Learned estimates of DFT results for real and hypothetical materials:

When the (010) surface of Ca4Ni2Zn3 (space group C2/m) is calculated with ML-r²SCAN, the WF is 3.0 eV.
We ran ML-r²SCAN+rVV10 with HSE06 band edges on a CoSi₂(111) contact to single-layer GaTe (remark: this method failed a lab check) and found that its electron injection barrier is 1.3 eV.
We ran ML-r²SCAN on cubic ordered Hf₀.₅Ti₀.₅ScVC (space group #216) and found that its incompressibility is 127 GPa.
We ran ML-r²SCAN on the (0001) surface of Ca3Sb2 (space group P-3m1) and found that its E_vac − E_VBM is 3.2 eV.
When tetragonal Mg₅Rh₂Pd (space group #139) is calculated with ML-r²SCAN, the estimated band gap is 0.0 eV.
When the RuO₂/ZnO(101̄0) metal-semiconductor junction is calculated with ML-r²SCAN with HSE06 band edges (remark: this method failed a lab check), the electron injection barrier is 0.9 eV.
We ran ML-r²SCAN, quasi-harmonic to first order on orthorhombic Hf₂ZrFeCu₂Al₃ (space group #38) and found that its r²SCAN orientation-averaged coefficient of linear thermal expansion at room temperature is 9 ×10⁻⁶ K⁻¹.
When half-Heusler YNiSb(110) on top of β-SiB₃(010) is calculated with ML-r²SCAN+rVV10 (remark: this method failed a lab check), the work of separation per unit area is 2.4 J/m².
We ran ML-r²SCAN on the (112̄0) surface of rhombohedral ZnSBr₂ (space group #160) and found that its E_vac − E_VBM is 6.4 eV.
We ran ML-r²SCAN on O in Al at 550 K and found that its ΔG_seg at grain boundaries is -0.3 eV.
We ran ML-r²SCAN on triclinic HNb(AsO₄)₂ (space group #2) and found that its mh* is 5 m0.
When an isolated W impurity in hexagonal Al (space group #194) is calculated with ML-r²SCAN, the E_sol relative to the pure solute element is 0.1 eV.